Surrogate-model predictions

With ML-estimated r2SCAN, we obtain for Si-site As with an adjacent Si vacancy in the +3 charge state in 4H-SiC a migration enthalpy of 6.26 eV.
With ML-HSE06 hybrid DFT, we obtain for a vanadium interstitial adjacent to Nb at the Hf position in monoclinic HfO₂ (space group P2₁/c, No. 14) a complex binding energy (Nb(Hf)′ + vanadiumᵢ′′ -> (Nb(Hf)–vanadiumᵢ)′′′, positive if bound) of 0.29 eV.